These calculated values have been blurred a little, so none is exact.

At the approximate r²SCAN level, the segregation energy E_seg from the GaAs interior for Zn incorporated on Ga or In sites at the In0.25Ga0.75As/GaAs(001) heterojunction interface (impurity sheet density 0.78×10¹⁴ cm⁻²) is about -0.12 eV.
Q: What is the approximate r²SCAN segregation energy E_seg from the GaN interior for Ge in place of Al or Ga at the interface of Al0.25Ga0.75N on GaN(0001) (0.95×10¹⁴ per cm²)? A: 0.10 eV.
We consider In in place of Ge or Si at the interface of Si0.5Ge0.5 on Si(111) (1.95×10¹⁴ per cm²) (remark: the alloy is an ordered stand-in), for which the approximate r²SCAN segregation energy E_seg from the Si0.5Ge0.5 interior is 0.10 eV.
Note on Br as an interstitial at the interface of Ge on Si(110) (0.8×10¹⁴ per cm²) (remark: another sort of site lies lower): ΔE_seg (bulk Ge → interface) with approximate r²SCAN is 0.03 eV.
The predicted ΔE_seg (bulk Ge → interface) for Zn substituting for Ge at the interface between GaAs and the Ge(110) substrate (impurity sheet density 1.46×10¹⁴ cm⁻²), using approximate HSE, is about -0.19 eV.
This section concerns the O interstitial at the interface between Si0.5Ge0.5 and the Si(111) substrate (impurity sheet density 0.65×10¹⁴ cm⁻²) (remark: the alloy is an ordered stand-in), whose segregation energy E_seg from the Si0.5Ge0.5 interior in approximate r²SCAN is about 0.05 eV.
For reference, the approximate r²SCAN ΔE_seg (bulk Ge → interface) for Sb substituting for Ge or Si at the interface of Ge grown on Si0.25Ge0.75(001) (impurity sheet density 0.79×10¹⁴ cm⁻²) (remark: the alloy is an ordered stand-in) is about 0.05 eV.
[approximate r²SCAN] The ΔE_seg (bulk Si → interface) for Bi in place of Si at the interface of GaP on Si(001) (1.69×10¹⁴ per cm²) is 0.1 eV.
The approximate r²SCAN data give the segregation energy E_seg from the GaAs interior for Sc in place of Ga or In at the interface of In0.5Ga0.5P on GaAs(001) (1.56×10¹⁴ per cm²) as about -0.38 eV.
